# A fitted model's guesses for possibly hypothetical materials (not simulated directly)

amorphous Si78Al12Hf10 oxide by ML-r2SCAN with HSE06's shift (remark: a learned potential made the glass; this method failed a lab check) -> estimated Tauc gap 6.49 eV
La₂MnNi₆Sb₄Pt₅ (P-4m2) by ML-DFT-r2SCAN -> shear modulus 37.3 GPa
Ag₂GaAlS₄ (I-4), substitutional F on the S site, under the most favorable growth conditions for the defect by ML-r2SCAN with HSE06 band edges (remark: further charges may be stable) -> formation energy with Fermi level in mid gap 1.70 eV
InNi₂Si (Pnma), neutral Si-site vacancy, silicon-rich environment by ML-DFT-r2SCAN -> formation energy 2.12 eV
β-Al₀.₂₅In₀.₂₅Ga₁.₅O₃/β-In₀.₅Ga₁.₅O₃ grown on β-Al₀.₅Ga₁.₅O₃(001) by an ML model of a dielectric-dependent hybrid+SOC (remark: this method failed a lab check) -> hole barrier from the first layer into the second -0.13 eV
ScNi₂B₂C (C2/m) by ML-DFT-r2SCAN -> phonon-limited resistivity at 300 K 32.0 μΩ cm
Mn₃Cs₂ (I4/mmm) by ML-DFT-r2SCAN -> phonon-limited resistivity at 300 K 71 μΩ cm
Ba₄N₅ (130) (I4/m) by ML-DFT-r2SCAN -> work function 1.93 eV
Ta₅V₃ (214) (P4/mmm) by ML-DFT-r2SCAN -> work function 4.07 eV
Sr₈LaPaW₃S₂₁ (Pm) by ML-r2SCAN+rVV10 -> electron effective mass 3.6 electron masses
RuS₂ (Pa-3) by ML-DFT-r2SCAN -> electronic permittivity 14.1
K₂Hf₂S₅ (31-1) (C2/m) by ML-DFT-r2SCAN -> surface energy 0.35 J/m²
ZnTe/CdS grown on ZnTe(110) by ML-HSE06+SOC (remark: this method failed a lab check) -> electron barrier from the first layer into the second -1.38 eV
NbOsB₃ (131) (Cmcm) by an ML model of the study of adsorption in HSE06 (starting from r2SCAN's structures) -> adsorption energy of HCOO by HSE06 -1.93 eV
amorphous Sb33In33Te34 by ML-r2SCAN+rVV10 (remark: a learned potential made the glass) -> Young's modulus 31.8 GPa
DyPdHfRu₃ (P4mm) by ML-DFT-r2SCAN -> phonon-limited resistivity at 300 K 12.8 μΩ cm
Cr₃₆H₃₀Cl₂MgO₂P₂ (P1) by ML-DFT-HSE06 -> estimated band gap 0.84 eV
K3Co2PaO6 (C2/m) by ML-r2SCAN+U -> electron effective mass 13.9 electron masses
LiCa₄Si₄N₈F (100) (P4nc), from the bulk band edges by ML-DFT-HSE06 -> ionization energy 4.03 eV
Lu₂Mn₂Ag₂Te₃S₃ (Pbca) by ML-r2SCAN+rVV10 -> hole mass 0.93 m_e
amorphous Ga₃₉As₂₆S₃₅ by ML-r2SCAN+rVV10 (remark: a learned potential made the glass) -> Young's modulus 53 GPa
ZnSnAsP (I212121), Al on Zn's site by ML-r2SCAN with HSE06 band edges (remark: further charges may be stable) -> transition level above valence band (0/-1) 1.41 eV
amorphous Si₁₇Sb₅Te₅₃S₂₅ by ML-DFT-HSE06 (remark: a learned potential made the glass) -> estimated gap without tail states 1.72 eV
amorphous In78Si13Zn9 oxide by ML-r2SCAN+rVV10 (remark: a learned potential made the glass) -> formation energy -1.94 eV/atom
InN(0001)A/TlInTe₂(110) stack by ML-r2SCAN+rVV10 (remark: this method failed a lab check) -> work of separation 1.06 J/m²
Ti₃C₂Cl₂ contact to 1L phosphorene by ML-r2SCAN+rVV10 with HSE06 band edges (remark: this method failed a lab check) -> electron barrier 0.72 eV
I-42d CuGaS2(101) on P-3m1 CaMg2As2(0001) by ML-r2SCAN+rVV10 (remark: this method failed a lab check) -> work of separation 0.82 J/m²
CeZr3O8 (I-42m), (102) surface by ML-DFT-r2SCAN -> surface energy 1.29 J/m²
Ni₃P (Pnma) by ML-DFT-r2SCAN -> plasma frequency 3.15 eV
Ir(111)/BaF₂(110) interface by ML-r2SCAN+rVV10 with HSE06 band edges -> electron barrier 4.55 eV
Ti₆CrCo₅ (131) (Cmmm) by ML-DFT-r2SCAN -> work function 4.26 eV
Sr₂Sc₂TiO₇ (P-42₁m) by ML-r2SCAN+rVV10 -> formation energy -3.56 eV per atom